Properties predicted by machine learning for materials that may not exist (not first-principles results)

| crystal | symmetry | functional | highest LO phonon frequency at Γ [1/cm] |
|---|---|---|---|
| Fe$_{3}$In$_{2}$Al$_{4}$Te$_{12}$ | C2, monoclinic | ML-r2SCAN meta-GGA | 336 |
| Ga$_{2}$HSbO$_{3}$F$_{2}$ | Cc, monoclinic | ML-r2SCAN+U | 2859 |
| RaAgAuSnSe4 | C2 | ML-r2SCAN+rVV10 | 250 |
| Sr4Ce3PuN8 | R-3m | ML-r2SCAN meta-GGA | 512 |
| Mo$_{2}$HoKO$_{8}$ | Pbcn, orthorhombic | ML-r2SCAN meta-GGA | 985 |
| LuRbS$_{2}$ | R-3m, rhombohedral | ML-r2SCAN+rVV10 | 302 |
| BaNi$_{2}$V$_{2}$O$_{8}$ (barium nickel vanadate) | R-3, rhombohedral | ML-r2SCAN meta-GGA | 929 |
| RuBaSF$_{4}$ | Pbcm, orthorhombic | ML-r2SCAN meta-GGA | 586 |
| Na4Mg2ZnCd3Se8 | P21 | ML-r2SCAN+rVV10 | 321 |
| Sr$_{6}$RbSbP$_{8}$ | P2$_{1}$/c, monoclinic | ML-r2SCAN+rVV10 | 405 |
| MnGa2SeS3 | P1 | ML-r2SCAN meta-GGA | 370 |
| Ba8Sr4In3Ag3S18 | P21/c | ML-r2SCAN+rVV10 | 344 |
| C$_{3}$H$_{6}$CdO$_{6}$ | C2/c, monoclinic | ML-r2SCAN meta-GGA | 3474 |
| Rb4Zn6Ag2O9 | P-1 | ML-r2SCAN meta-GGA | 630 |
| RuBi$_{2}$CaO$_{6}$ | C2, monoclinic | ML-r2SCAN meta-GGA | 664 |
| NbCa$_{2}$N$_{3}$ | C2/c, monoclinic | ML-r2SCAN meta-GGA | 826 |
| MnBr$_{2}$·4H$_{2}$O | P2$_{1}$/c, monoclinic | ML-r2SCAN+U | 3764 |
| HfNa$_{8}$As$_{4}$ | Fd-3m, cubic | ML-r2SCAN meta-GGA | 251 |
| C$_{2}$As$_{4}$O$_{9}$ | P-3c1, trigonal | ML-r2SCAN+U | 1489 |
| LaTaO4 | P-421m | ML-r2SCAN meta-GGA | 848 |
| TaAg$_{2}$SbO$_{6}$ | P-1, triclinic | ML-r2SCAN meta-GGA | 858 |
| KNd2CuS4 | Cmcm, #63 | ML-r2SCAN meta-GGA | 328 |
| ScFS | C2/m | ML-r2SCAN meta-GGA | 523 |
| As$_{4}$O$_{6}$ (arsenious oxide) | P6$_{3}$/mmc, hexagonal | ML-r2SCAN meta-GGA | 887 |